Machine-learning estimates, not calculations

estimated HSE06 gives a vacant N site next to a single Mn atom replacing B in BN (F-43m) (remark: shallow levels aren't counted) a ε(+2/+1) − E_V of 0.95 eV.
surrogate r2SCAN predicts that interstitial nitrogen diffusion in Y3Al5O12 (Ia-3d) (garnet, charge -3) has a migration barrier of 1.37 eV.
surrogate HSE06 gives substitutional P on the Ge sublattice paired with Pt substituting for Ge in zinc-blende SiGe (F-43m) (an ordered alloy) (remark: shallow levels aren't counted) a ε(+1/0) referenced to the valence band edge of 0.41 eV.
surrogate HSE06 predicts that a complex of the In_Ge substitutional defect and interstitial N at nearest-neighbour separation in germanium has a charge-conserving binding energy for In_Ge(-1) + N_i(+1) → In_Ge–N_i(0) of 0.75 eV.
surrogate HSE06 gives a nearest-neighbor pair of interstitial Al and Sc on the Al site in 2H-AlN a binding energy (positive if they attract) (Sc_Al(0) + Al_i(+1) → Sc_Al–Al_i(+1)) of 0.56 eV.
estimated HSE06 predicts that one C atom in an interstitial position as a nearest neighbour of the Sn_Ga substitutional defect in wurtzite GaN has a binding energy (attraction positive) for Sn_Ga(+1) + C_i(+2) → Sn_Ga–C_i(+3) of -1.15 eV.
estimated HSE06 gives Sr on Mg's site next to interstitial Li in MgO (Fm-3m) (remark: shallow levels aren't counted) a thermodynamic charge transition level (+1/-1) from the valence band of 6.51 eV.
ML-predicted HSE06 predicts that substitutional Ti on the Mo site immediately neighbouring one Ge atom in place of a host Mo atom in bulk 2H-MoS2 (remark: shallow levels aren't counted) has a location of ε(-1/-2) above the valence band edge of 0.53 eV.
ML-HSE06 predicts that a complex of the Y_Ga substitutional defect and substitutional Si on the O site at nearest-neighbour separation in β-Ga2O3 (remark: shallow levels aren't counted) has a +2/+1 level relative to the VBM of 2.59 eV.
ML-HSE06 gives Nb occupying one Ge site as a nearest neighbour of Se on the O sublattice in rutile GeO2 (remark: shallow levels aren't counted) a thermodynamic +2/+1 level above the valence band of 0.65 eV.
estimated HSE06 predicts that the nearest-neighbour pair of a single F interstitial and the Ni-on-Ca substitution in fluorite CaF2 (remark: shallow levels aren't counted) has a E_C − ε(+1/0) of 7.69 eV.
ML-estimated HSE06 gives the Y_Si-Mn_i complex in zircon-type HfSiO4 (remark: shallow levels aren't counted) a +2/+1 thermodynamic level (from VBM) of 2.26 eV.
ML-HSE06 predicts that Be at a Si site next to an extra, interstitial N atom in 4H-SiC (remark: shallow levels aren't counted) has a ε(0/-1) above the valence band maximum of 1.41 eV.
estimated r2SCAN predicts that H on interstitial sites carrying total charge -1 in InGaAs2 (ordered zinc-blende) has a kinetic barrier to long-range diffusion of 0.77 eV.
surrogate HSE06 predicts that the 1NN complex of Sb on the Zn sublattice with Sb substituting for Zn in zincite (ZnO) has a fixed-charge binding energy for Sb_Zn(+1) + Sb_Zn(+1) + e⁻ → Sb_Zn–Sb_Zn(+1) of 0.07 eV.
ML-HSE06 gives the Ni_Hf-Sr_Hf pair in baddeleyite-type HfO2 (remark: shallow levels aren't counted) a position of the -2/-3 level above the VBM of 2.24 eV.